## TaNbO₂N₂ (space group P2₁, #4), niobium self-interstitial (Nbᵢ), in the growth that favours it most
ML-r2SCAN with HSE06 band edges results
remark: further charges may be stable
formation energy ΔEf with the Fermi level at the center of the bandgap: 1.74 eV

## SrThAl2Po7IrO22 (space group Pna21), at 300 K
ML-r2SCAN results
isotopically pure lattice thermal conductivity: 1.40 W/m-K

## Mn₃Ga₂Al (space group Pmmn, #59), paired Ga-on-Mn and Mn-on-Ga antisites, charge: 0
ML-r2SCAN results
antisite pair formation energy (nearby sites): 0.84 eV

## a-Pr₀.₇Si₀.₃O₁.₆₅–InGaAs₂ interface
ML-r2SCAN with hybrid band edges results
remark: a learned potential made the glass; this method failed a lab check; 4f levels left out
conduction band offset (insulator relative to the semiconductor): 3.15 eV

## a-Al₁₃Ta₁₂.₇La₅.₅Si₃.₁O₆₅.₇
ML-HSE06 results
remark: a learned potential made the glass
predicted Eg including tail states: 5.12 eV

## Au (space group P6₃/mmc, #194), As at infinite dilution
ML-r2SCAN results
heat of solution ΔH_sol from the pure element: 0.83 eV

## a-Si–Ta–Zr–Hf–O–N (13.7 at.% Si, 11.6 at.% Ta, 5.8 at.% Zr, 3.1 at.% Hf, 49.4 at.% O and 16.5 at.% N)
ML-r2SCAN+rVV10 results
remark: a learned potential made the glass
ρ: 5.85 g/cc

## Ge₃B₅P₅Pd₂O₂₅(0001) surface (space group R3m, #160), from the bulk band edges
ML-HSE06 results
E_vac − E_VBM: 7.66 eV

## C2/c Ba2ZnO3(010) on I-43m Li3NbO4(110)
ML-r2SCAN+rVV10 results
remark: this method failed a lab check
ideal work of separation: 0.83 J m-2

## SrTiPdN₂O₁₀ (space group Cmcm, #63)
ML-r2SCAN+rVV10 results
ΔEf: -1.38 eV per atom

## hexagonal C (0001) on a Pd₅B₂ (201) substrate, fit 3
ML-r2SCAN+rVV10 results
remark: this method failed a lab check
ideal work of separation: 0.57 J m-2

## Th₂GeSe₂ (space group R3̄m, #166)
ML-HSE06+D3 results
ΔEf: -1.49 eV per atom